Machine-learning estimates, not calculations

| formula | theory | remark | interfacial work of separation [J m⁻²] |
|---|---|---|---|
| Zr₅Al₃C (10-10) [P6₃/mcm]/Pt₃Si (10-1) [C2/m] interface | ML-estimated r2SCAN+rVV10 | - | 4.4 |
| arsenic (0001) [R-3m]/rubidium tetrafluoroaluminate (100) [P4/mbm] interface | ML-estimated r2SCAN+rVV10 | this method failed a lab check: work of separation | 0.2 |
| LiC (101) [Immm]/lanthanum oxyselenide (01-11) [P-3m1] interface | ML-estimated r2SCAN+rVV10 | - | 0.9 |
| PdGa (110) [P2₁3]/tantalum diboride (10-11) [P6/mmm] interface | ML-estimated r2SCAN+rVV10 | - | 2.4 |
| Pnma HfSi(210) on P-62m TaN(10-10) | ML-estimated r2SCAN+rVV10 | - | 3.4 |
| RbLuO₂ (10-14) [R-3m]/calcium iodide (0001) [P-3m1] interface | ML-estimated r2SCAN+rVV10 | - | 0.2 |
| ytterbium (111) [Fm-3m]/pentaniobium trisilicide (110) [I4/mcm] interface | ML-estimated r2SCAN+rVV10 | - | 2.4 |
| PaAs (100) [Fm-3m]/TmTl (100) [Pm-3m] interface | ML-estimated r2SCAN+rVV10 | - | 2.2 |
| niobium monoboride (010) [Cmcm]/Ta₅B₆ (111) [Cmmm] interface | ML-estimated r2SCAN+rVV10 | - | 5.4 |
| P63/mmc Ti(0001) on Fm-3m PtIn2(110) | ML-estimated r2SCAN+rVV10 | - | 3.2 |
| sodium tetrafluoroaluminate (010) [Cmcm]/SrMg₂N₂ (0001) [P-3m1] interface | ML-estimated r2SCAN+rVV10 | - | 0.3 |
| I4/mmm TiAl3(112) on Pbcn CaNb2O6(010) | ML-estimated r2SCAN+rVV10 | this method failed a lab check: work of separation | 1.6 |